Estimates, from a fitted model

For each compound: ML-estimated index of refraction; ML-estimated volume per atom [Å^3]; ML-estimated bulk modulus B [GPa]; ML-estimated high-frequency dielectric constant
SrNi5O6 | 2.2 10.5 146 4.69
CsMgCdF5 | 1.5 16.1 46.9 2.13
Co0.75Sn0.25F2 | 1.6 13.0 74 2.46
P213 Cd2Cr3H8N2O12 | 1.8 10.3 44.4 3.22
KNaTeO4 | 1.6 15.6 45.2 2.63
Al0.95Sc0.05HO2 | 1.7 7.5 144 2.97
K2CrHF7 | 1.4 14.2 24.5 2.09
BEu3O9Te | 2.0 12.2 135 3.98
Cu3Al4O9 | 2.0 9.4 183 3.84
Cl6H8N2Si | 1.6 15.0 11.9 2.55
FH4PO3 | 1.4 10.6 13.2 2.08
SrPr2PtO5 | 2.3 14.6 139 4.99
Cs2Sr2Cr3O12 | 1.8 17.4 31.5 3.35
Se2Cl2O13 (Pba2, #32) | 1.7 15.0 15.8 2.83
Ag0.95Na0.05Br | 2.2 25 36.3 4.58
Nb0.2Ta0.8BO4 (I4_1/amd, #141) | 2.2 8.9 287 4.83
Hf0.83Y0.17O1.9 | 2.1 11.9 185 4.28
KTiAsS5 | 2.6 24 22.8 6.1
SrLa2Si2O8 | 1.8 13.7 114 3.36
Bi6TeBrClO14 | 2.2 16.6 56 4.83
Fe0.22Ga0.78N | 2.5 11.4 187 6.1
K2Sr2W3O12 (P2_12_12_1, #19) | 1.8 15.7 41.6 3.29
Cs2CaGaF7 | 1.5 17.9 37.9 2.12
BiBr0.44Cl0.56O | 2.4 19.5 49.5 6.0
Na2PtCl6 | 1.8 24 17.4 3.20
NiH6C2O4F2 | 1.5 9.1 23.6 2.37
CsAuC2N2 | 1.7 26 13.7 2.94
Ca0.35Sr0.33Ba0.192Zn0.128F2 (Fm-3m, #225) | 1.5 15.1 65 2.12
Ga4GeS7 | 2.4 22 39.5 5.6
P63mc Al0.8Ga0.2N | 2.1 10.6 204 4.32
SrCoTeO5 | 1.9 13.4 99 3.46
BaGe3PbO9 | 1.8 15.0 93 3.25